According to ML-HSE06 hybrid DFT, a N dopant on a Se site in scandium(III) selenide [C2/m] (remark: further charges may be stable) has a (-1/0) thermodynamic transition level below the conduction band edge of 1.38 eV.

According to ML-r2SCAN+rVV10, Cs₂Co₂NiSe₄ [Fmmm] has an effective electron mass in the c direction of 2.84 m0.

At the ML-r2SCAN+rVV10 level, K₂MgSiS₄ [P4/nbm] shows a predicted min. direct gap (incl. SOC) of 3.48 eV.

At the ML-r2SCAN meta-GGA level, Sc₂N₃ [Cm] shows an imaginary dielectric function ε_2 (interband only) at 0.5 eV of 14.1.

At the ML-r2SCAN meta-GGA level, ScZnGa [P-6m2] shows an imaginary dielectric function ε_2 (interband only) at 0.5 eV of 22.1.

According to ML-r2SCAN+rVV10, NaSmSe₂ [R3̄m] (T/K = 300) has a 90% quantile of the κ_L-weighted phonon frequency distribution of 119 1/cm.

At the ML-r2SCAN+rVV10 level, In₄Si₃Se₁₁S [P4/nbm] shows a predicted min. direct gap (incl. SOC) of 1.72 eV.

At the ML-r2SCAN meta-GGA level, Ba5Al5Si [Pmmm] shows a DOS at E_F of 0.349 per eV per atom.

According to ML-r2SCAN, of the electrons alone, at long wavelengths, Re2Ag3RuBrCl13 [C2/m] has a n of 2.31.

According to ML-r2SCAN meta-GGA, LiScCr2O8 [P21/m] has a r2SCAN gap without SOC of 2.47 eV.

According to ML-r2SCAN meta-GGA, BeGeP₂ [P4₁2₁2] has an atomic volume of 18.1 Å³ per atom.

At the ML-r2SCAN meta-GGA level, BaNi2Si2 [Cmcm] shows a maximum plasma frequency of 3.55 eV.